Predictions of a model fitted to DFT for materials that may not exist (not calculations)

At the ML-r2SCAN level, an YRh2 contact on AlGaN2(10-10) shows a specific interfacial energy of 1.00 J m-2. At the ML-r²SCAN+rVV10 level, Bi(0001) on C-ended antiperovskite-structured Ti3AlC(001) (remark: this method failed a lab check) shows an interfacial cleavage energy of 1.12 J m-2. According to ML-r²SCAN+rVV10, the (10-3) face of Bi3In3PO7F9 in C2 has an ionization energy of 7.22 eV. According to ML-r²SCAN with HSE06 band edges, a Cr contact on Si(001) (remark: this method failed a lab check) has an n-type barrier height of 0.54 eV. According to ML-r²SCAN+rVV10 with HSE06 band edges, cubic YZn(100) deposited on cubic GaP(110) (remark: this method failed a lab check) has an n-type barrier height of 1.13 eV. At the ML-r2SCAN level, zinc in silver at 900 K shows an intergranular segregation free energy of -0.15 eV. At the ML-HSE06 level, CaCdSe2 (calcium cadmium selenide) in Pmn21 shows a high-frequency dielectric constant of 5.07. At the ML-r²SCAN+rVV10 with HSE06 band edges level, P-3m1 La2O3(0001) on Pnma SrV2O6(100), fit 2 shows a VBM of La2O3 relative to SrV2O6 of 3.12 eV.